Crystal & Symmetry & System & Method & Remark & Result \\
\hline
Ta$_7$Ti$_{16}$Mg$_{24}$ (001) & Pmmm, orthorhombic & - & ML-r²SCAN & - & hydrogen adsorption energy calculated with the r²SCAN functional -0.55 eV \\
amorphous Al$_2$O$_3$–HfO$_2$–B$_2$O$_3$ (64.4 mol% Al$_2$O$_3$, 30.5 mol% HfO$_2$, 5.1 mol% B$_2$O$_3$) & - & - & ML-r²SCAN & a learned potential made the glass & static dielectric constant 10.1 \\
CaLa2MnO6 & R-3 & - & ML-r2SCAN+U & - & formation enthalpy -3.20 eV/atom \\
MgAg$_5$Ga$_6$ (001) & C2/m, monoclinic & - & ML-r2SCAN+rVV10 & - & E$_{surf}$ 0.84 J/m2 \\
La$_4$N$_2$Se$_3$ (100) & C2/c, monoclinic & from the bulk band edges & ML-r2SCAN+rVV10 & - & valence band maximum below the vacuum level 5.33 eV \\
KTlYInS$_4$ & P1, triclinic & - & ML-r²SCAN & - & bulk modulus B 36.8 GPa \\
interface between amorphous TaO$_{1.52}$N$_{0.65}$ and MoS$_2$ monolayer & - & - & ML-r2SCAN with hybrid band edges & a learned potential made the glass; this method failed a lab check & conduction band offset (barrier for electrons) 0.68 eV \\
Lu$_2$FeGa$_8$ (112) & P4/mmm, tetragonal & - & ML-r²SCAN & - & E$_{surf}$ 1.11 J/m2 \\
LaYSb$_6$ & P4/mmm, tetragonal & - & ML-GGA-PBEsol & - & ρ(300 K) 31.7 μΩ·cm \\
Sc$_3$GaO$_6$ & R$\bar{3}$, rhombohedral & Zr$_{Sc}$ & ML-HSE & further charges may be stable & transition level ε(+1/0) measured from the VBM 5.57 eV \\
ZnAl3SiN5 & P2221 & - & ML-r²SCAN & - & electronic part of the relative permittivity (ε$_{el}$) 4.48 \\
Sc2TlTe & Cmcm & - & ML-r²SCAN & - & rigidity modulus 34.4 GPa \\
Li$_2$BeSiS$_4$ & I$\bar{4}$, tetragonal & - & ML-r2SCAN+rVV10 & without LO-TO splitting & highest optical phonon frequency at Γ 573 cm⁻¹ \\
cubic RhSi (110) contact to orthorhombic CaNb$_2$O$_6$ (010) & - & - & ML-r2SCAN+rVV10 with HSE06 band edges & this method failed a lab check & Schottky barrier Φ$_n$ 0.92 eV \\
CoAu3Sb8 & R-3 & - & ML-r²SCAN & - & bulk modulus B 87 GPa \\
SrZr0.75Ti0.25O3/Ba0.5Sr0.5Hf0.25Sn0.75O3 on Ba0.5Pb0.5SnO3(001) & - & - & an ML model of a dielectric-dependent hybrid + SOC & this method failed a lab check & conduction-band offset (Ba$_{0.5}$Sr$_{0.5}$Hf$_{0.25}$Sn$_{0.75}$O$_3$ minus SrZr$_{0.75}$Ti$_{0.25}$O$_3$) -0.14 eV \\